Estimates for ideal, clean interfaces

PdGa(100) [P2_13] with a TiRu(100) [Pm-3m] overlayer | ML-predicted r2SCAN+rVV10 | interface separation energy: 3.4 J/m²
TiRu(100) [Pm-3m] with a FeRh(100) [Pm-3m] overlayer | ML-predicted r2SCAN+rVV10 | interface separation energy: 5.5 J/m²
Al2O3(0001) [R-3c] with a LaCuOSe(101) [P4/nmm] overlayer | ML-predicted r2SCAN+rVV10 | interface separation energy: 1.4 J/m²
SrMg(100) [Pm-3m] with a Mo3B2(201) [P4/mbm] overlayer | ML-predicted r2SCAN+rVV10 | interface separation energy: 2.4 J/m²
KBr(100) [Fm-3m] with a K2S3(010) [Cmc2_1] overlayer | ML-predicted r2SCAN+rVV10 | interface separation energy: 0.3 J/m²
SrNbO3(010) [Pnma] with a WC(10-10) [P-6m2] overlayer | ML-predicted r2SCAN+rVV10 | interface separation energy: 3.4 J/m²
HoTe(100) [Fm-3m] with a Zr5Al3C(10-10) [P6_3/mcm] overlayer | ML-predicted r2SCAN+rVV10 | interface separation energy: 1.6 J/m²
C(110) [Fd-3m] with a GaF3(10-14) [R-3c] overlayer | ML-predicted r2SCAN+rVV10 | interface separation energy: 1.6 J/m²